Within ML-r2SCAN+rVV10 with HSE06 band edges, a cubic Ag (111) contact on rhombohedral MgCO3 (10-14) (remark: this method failed a lab check) is found to have an electron barrier of 2.53 eV.
a cubic PtAl (110) contact on orthorhombic AlGaN2 (010) [wurtzite (10-10)] was studied in ML-r2SCAN+rVV10 with HSE06 band edges (remark: this method failed a lab check), where its electron barrier equals 2.13 eV.
Within ML-r2SCAN+rVV10 with HSE06 band edges, Pm-3m NiAl(111) on P63mc AlN(0001)A, fit 2 (remark: this method failed a lab check) is found to have an electron barrier of 2.82 eV.
a cubic AuZn (110) contact on hexagonal AlN (10-10), fit 4 was studied in ML-r2SCAN+rVV10 with HSE06 band edges (remark: this method failed a lab check), where its electron barrier equals 3.09 eV.
a cubic Au (111) contact on cubic K3AuO (110) was studied in ML-r2SCAN+rVV10 with HSE06 band edges (remark: this method failed a lab check), where its electron barrier equals 0.91 eV.
a cubic Al (100) contact on rhombohedral KLuS2 (0001) was studied in ML-r2SCAN+rVV10 with HSE06 band edges (remark: this method failed a lab check), where its electron barrier equals 3.01 eV.
a cubic NdSb (100) contact on cubic RbCaF3 (100) was studied in ML-r2SCAN+rVV10 with HSE06 band edges (remark: this method failed a lab check; 4f levels left out), where its electron barrier equals 1.98 eV.
Cmcm LaRh(010) on F-43m InAs(110) was studied in ML-r2SCAN+rVV10 with HSE06 band edges (remark: this method failed a lab check), where its electron barrier equals -0.31 eV.
a hexagonal Ru (10-11) contact on rhombohedral TlSbTe2 (0001) was studied in ML-r2SCAN+rVV10 with HSE06 band edges (remark: this method failed a lab check), where its electron barrier equals -0.29 eV.
Within ML-r2SCAN+rVV10 with HSE06 band edges, a TaN (11-20) [P-62m] contact on orthorhombic AgCu2PS4 (010) (remark: this method failed a lab check) is found to have an electron barrier of 1.93 eV.
Within ML-r2SCAN+rVV10 with HSE06 band edges, a tetragonal WSi2 (110) contact on orthorhombic As2O5 (100) (remark: this method failed a lab check) is found to have an electron barrier of 0.09 eV.
an orthorhombic Cu3Sn (021) contact on hexagonal CdS (0001)A was studied in ML-r2SCAN+rVV10 with HSE06 band edges (remark: this method failed a lab check), where its electron barrier equals 0.53 eV.
Within ML-r2SCAN+rVV10 with HSE06 band edges, a cubic TiN (100) contact on orthorhombic Ca2Si (100) (remark: this method failed a lab check) is found to have an electron barrier of 0.51 eV.
a hexagonal PtSn (10-10) contact on trigonal PtS2 (0001) was studied in ML-r2SCAN+rVV10 with HSE06 band edges (remark: this method failed a lab check), where its electron barrier equals 0.43 eV.
Within ML-r2SCAN+rVV10 with HSE06 band edges, a cubic LaTe (100) contact on cubic InP (110) (remark: this method failed a lab check) is found to have an electron barrier of 0.26 eV.
Within ML-r2SCAN+rVV10 with HSE06 band edges, a monoclinic Nb6C5 (11-1) contact on tetragonal InGaP2 (100) [zincblende (110)] (remark: this method failed a lab check) is found to have an electron barrier of 0.91 eV.
a cubic Cr (100) contact on orthorhombic PbBr2 (001) was studied in ML-r2SCAN+rVV10 with HSE06 band edges (remark: this method failed a lab check), where its electron barrier equals 0.46 eV.
Within ML-r2SCAN+rVV10 with HSE06 band edges, Cmcm SrSn(010) on Pnma GeS(100) (remark: this method failed a lab check) is found to have an electron barrier of 0.22 eV.
a cubic ZrRh3 (100) contact on cubic Rb2Te (110) was studied in ML-r2SCAN+rVV10 with HSE06 band edges (remark: this method failed a lab check), where its electron barrier equals 0.43 eV.
C2/m Ta2Te3(20-1) on P4/nmm ThOS(001) was studied in ML-r2SCAN+rVV10 with HSE06 band edges (remark: this method failed a lab check), where its electron barrier equals 0.18 eV.
Within ML-r2SCAN+rVV10 with HSE06 band edges, a TiSi2 (001) [Cmcm] contact on rhombohedral GeSb2Te4 (0001) (remark: this method failed a lab check) is found to have an electron barrier of -0.07 eV.
a cubic Pb (111) contact on rhombohedral CuAlO2 (01-12) was studied in ML-r2SCAN+rVV10 with HSE06 band edges (remark: this method failed a lab check), where its electron barrier equals 1.25 eV.
an orthorhombic HfSi (110) contact on cubic RbHgF3 (100) was studied in ML-r2SCAN+rVV10 with HSE06 band edges (remark: this method failed a lab check), where its electron barrier equals -0.18 eV.
a cubic YZn (110) contact on tetragonal NdSF (001) was studied in ML-r2SCAN+rVV10 with HSE06 band edges (remark: this method failed a lab check; 4f levels left out), where its electron barrier equals -0.37 eV.
P213 PtAl(111) on Cc Cu2SiS3(010) was studied in ML-r2SCAN+rVV10 with HSE06 band edges (remark: this method failed a lab check), where its electron barrier equals 1.62 eV.
a hexagonal WN (0001) contact on monoclinic Te2O5 (001) was studied in ML-r2SCAN+rVV10 with HSE06 band edges (remark: this method failed a lab check), where its electron barrier equals 0.82 eV.
Within ML-r2SCAN+rVV10 with HSE06 band edges, a hexagonal MoC (10-11) contact on monoclinic BiVO4 (11-1) (remark: this method failed a lab check) is found to have an electron barrier of 0.40 eV.
P-3m1 Ta2C(0001) on Fm-3m ScN(100) was studied in ML-r2SCAN+rVV10 with HSE06 band edges (remark: this method failed a lab check), where its electron barrier equals -0.06 eV.
a cubic SrHg (100) contact on cubic CdO (100) was studied in ML-r2SCAN+rVV10 with HSE06 band edges (remark: this method failed a lab check), where its electron barrier equals -0.99 eV.
Within ML-r2SCAN+rVV10 with HSE06 band edges, a cubic PrMg (100) contact on tetragonal TmOI (001) (remark: this method failed a lab check; 4f levels left out) is found to have an electron barrier of 0.35 eV.
Within ML-r2SCAN+rVV10 with HSE06 band edges, P63/mmc Sr(10-10) on Fd-3m MgIn2S4(100), fit 2 (remark: this method failed a lab check) is found to have an electron barrier of -0.04 eV.
a cubic Pd3Sn (100) contact on triclinic HfZrO4 (001) [baddeleyite (001)], fit 2 was studied in ML-r2SCAN+rVV10 with HSE06 band edges (remark: this method failed a lab check), where its electron barrier equals 1.80 eV.